Estimated by a model fitted to DFT

ML-estimated r²SCAN+rVV10 gives I-42d AgAlTe2(101) on F-43m Li2AgSb(110) a work of separation (WoS) of 0.64 J/m².

ML-estimated r²SCAN+rVV10 predicts that P63/mmc Mg(0001) on I-42m Cu2CdSiTe4(001) (remark: this method failed a lab check: work of separation) has a work of separation (WoS) of 0.67 J/m².